BaPd2Se5 in Pmmn by ML-HSE06, on the structure from r2SCAN+U => ε_∞ 8.9
Bi3ThO5N in P-3m1 by ML-HSE => ε_∞ 6.09
Cs4BeAl2In4O14 in Fddd by ML-B3LYP => ε_∞ 2.84
SnTe2 in P-3m1 by ML-r2SCAN and r2SCAN+rVV10 => ε_∞ 14.5
CaVO3 in P4/mbm by ML-HSE06, on the structure from r2SCAN+U => ε_∞ 5.79
CuAlSi2TeS5 in P2 by ML-HSE => ε_∞ 5.57
Mg3Mo3As6N14 in P-1 by ML-HSE => ε_∞ 7.16
LiY2IrO6 in P21/c by ML-r²SCAN => ε_∞ 6.45